Predictions of a model fitted to DFT for materials that may not exist (not simulated directly).

Formula  Symmetry  Case  Functional  Remark  Result
Si0.96875Ge0.03125/GaAs0.5Sb0.5 on Si0.6875Ge0.3125(001)  -  -  ML-HSE06+SOC  this method failed a lab check  conduction band lineup (GaAs0.5Sb0.5 measured from Si0.96875Ge0.03125) 0.53 eV
Ca2GaOY  P4/mmm  (111) slab  ML-DFT (r2SCAN)  -  work function Φ 3.18 eV
film of Hf3Fe on HfO2  -  -  ML-DFT (r2SCAN)  a learned potential made the glass; this method failed a lab check  effective work function (EWF) 3.49 eV
Al9CaLa2  R-3m  -  ML-DFT (r2SCAN)  -  estimated E_g 0.00 eV
Cr4Te8Ti  P-3m1  -  ML-r²SCAN+rVV10  -  heat of formation -0.52 eV/atom
CuC4H4O4·H2O  Pmn21  -  ML-hybrid DFT (HSE06)  -  optical permittivity ε_opt 2.60
C16H15NO3S2  P-1  -  ML-r²SCAN+rVV10  -  estimated E_g 2.61 eV
Ac2Au6BaCd4Hg  P4/mbm  -  ML-r²SCAN+rVV10  -  rigidity modulus 18.7 GPa
Cu2SiY  I4/mmm  (101) slab  ML-DFT (r2SCAN)  -  surface energy σ 1.21 J m⁻²
film of bct In(101) on hexagonal BaAgP(10-10)  -  -  ML-r²SCAN+rVV10  this method failed a lab check  work of separation per unit area 0.89 J m⁻²
Ir  Fm-3m  dilute limit of Zn doping  ML-DFT (r2SCAN)  -  enthalpy of solution from the pure element -0.20 eV
Al2MnPd4  Cm  -  ML-DFT (r2SCAN)  -  free-carrier plasma frequency 4.29 eV
Cd4Hg2Na2Pd3  I4/mmm  (001) slab  ML-RPBE  -  DFT (RPBE) adsorption energy for O* 1.59 eV
BrCoHg6I4K3  P-1  -  ML-r²SCAN+rVV10  -  estimated E_g 0.64 eV
LuO8RbW2  P-3m1  -  ML-DFT (r2SCAN)  -  hole effective mass m_p* 4.5 m0
HfTa  Fd-3m  -  ML-DFT (PBEsol)  -  rigidity modulus 43.5 GPa
BRh6Zn2  Fm-3m  -  ML-DFT (PBEsol)  -  rigidity modulus 85 GPa
Pa2Pb3Se8  C2/m  -  ML-r²SCAN+rVV10  -  estimated E_g 1.01 eV
CsTa3Os4  Pm-3m  (111) surface  ML-DFT (r2SCAN)  -  surface energy σ 1.18 J m⁻²
Cu2Sb/ZnO(000-1) metal-semiconductor junction  -  -  ML-r²SCAN with HSE06 band edges  this method failed a lab check  n-type SBH 0.43 eV
As2O7SrZn  P21/c  -  ML-DFT (r2SCAN)  without LO-TO splitting  maximum zone-center phonon frequency (no LO-TO splitting) 921 cm⁻¹
GaLa3O6  R-3  Ga on the La site (GaLa), in the growth that favours it most  ML-r²SCAN with HSE06 band edges  further charges may be stable  formation energy ΔE_f with the Fermi level at the center of the bandgap 1.84 eV
Ir2V  I41/amd  (001) slab  ML-DFT (PBEsol)  -  work function Φ 4.96 eV
monolayer antimonene on Hf(10-10)  -  -  ML-r²SCAN+rVV10  -  ideal work of separation (unrelaxed) 4.50 J m⁻²